Learned estimates of DFT results:

With ML-r²SCAN with HSE06's shift, we obtain for Ga20Si12Se68 glass (at.%) (remark: a learned potential made the glass; this method failed a lab check) a predicted Tauc band gap of 1.64 eV. With ML-r²SCAN with HSE06's shift, we obtain for (P2O5)0.79(B2O3)0.21 glass (remark: a learned potential made the glass; this method failed a lab check) a predicted Tauc band gap of 7.44 eV. Calculations on amorphous Si83P11Hf6 oxide with ML-r²SCAN with HSE06's shift (remark: a learned potential made the glass; this method failed a lab check) yield a predicted Tauc band gap of 6.97 eV. With ML-r²SCAN with HSE06's shift, we obtain for (HfO2)0.505(ZrO2)0.341(La2O3)0.099(TiO2)0.055 glass (remark: a learned potential made the glass; this method failed a lab check) a predicted Tauc band gap of 4.80 eV. With ML-r²SCAN with HSE06's shift, we obtain for Si0.67W0.33O1.117N0.809 glass (remark: a learned potential made the glass; this method failed a lab check) a predicted Tauc band gap of 3.48 eV. With ML-r²SCAN with HSE06's shift, we obtain for (HfO2)0.807(Y2O3)0.136(ZrO2)0.057 glass (remark: a learned potential made the glass; this method failed a lab check) a predicted Tauc band gap of 5.44 eV. With ML-r²SCAN with HSE06's shift, we obtain for amorphous Hf34Zr27Al19C20 oxide (remark: a learned potential made the glass; this method failed a lab check) a predicted Tauc band gap of 5.25 eV. With ML-r²SCAN with HSE06's shift, we obtain for (HfO2)0.733(Nb2O5)0.111(GeO2)0.156 glass (remark: a learned potential made the glass; this method failed a lab check) a predicted Tauc band gap of 4.46 eV. With ML-r²SCAN with HSE06's shift, we obtain for Y33Te31Se36 glass (at.%) (remark: a learned potential made the glass; this method failed a lab check) a predicted Tauc band gap of 1.65 eV. Calculations on (Al2O3)0.786(GeO2)0.214 glass with ML-r²SCAN with HSE06's shift (remark: a learned potential made the glass; this method failed a lab check) yield a predicted Tauc band gap of 4.96 eV. With ML-r²SCAN with HSE06's shift, we obtain for Ge54Si10Te19S17 glass (at.%) (remark: a learned potential made the glass; this method failed a lab check) a predicted Tauc band gap of 0.56 eV. With ML-r²SCAN with HSE06's shift, we obtain for amorphous Ge14Se59Hf27 (remark: a learned potential made the glass; this method failed a lab check) a predicted Tauc band gap of 2.00 eV. With ML-r²SCAN with HSE06's shift, we obtain for In24Sb20S56 glass (at.%) (remark: a learned potential made the glass; this method failed a lab check) a predicted Tauc band gap of 1.33 eV. With ML-r²SCAN with HSE06's shift, we obtain for amorphous La48Sc41Hf11 oxide (remark: a learned potential made the glass; this method failed a lab check) a predicted Tauc band gap of 5.26 eV. With ML-r²SCAN with HSE06's shift, we obtain for Sn28S72 glass (at.%) (remark: a learned potential made the glass; this method failed a lab check) a predicted Tauc band gap of 1.51 eV. With ML-r²SCAN with HSE06's shift, we obtain for (HfO2)0.592(Al2O3)0.232(Y2O3)0.176 glass (remark: a learned potential made the glass; this method failed a lab check) a predicted Tauc band gap of 5.69 eV.